Estimates, from a fitted model

Key facts about CuInSe$_{0.9}$S$_{1.1}$
• ML-estimated band gap: 0.94 eV
We note that K2NaAuCl6 [Fm-3m] has an ML-estimated band gap of 2.05 eV.
The room-temperature ML-estimated band gap of Sm$_2$TiCu$_2$S$_4$ (P4$_2$/mcm, No. 132) comes to 0.9 electron volts.
Example 2.3. Na2TlSbS3 has an ML-estimated band gap of 2.76 eV.
Reminder to self: ML-estimated band gap of NaZn4Bi0.3As2.7 = 0.78 electron volts.
Table 1. Selected properties of Mg$_{0.12}$Be$_{0.04}$Zn$_{0.84}$Se$_{0.8}$S$_{0.2}$ (F-43m, No. 216). ML-estimated band gap: 3.18 electron-volts
Panel (b): Sr3K2Co2Os2O11, room-temperature ML-estimated band gap 0.26 electron-volts.
Room-temperature ML-estimated band gap energy of RbAsPbS$_4$: 2.39 electronvolts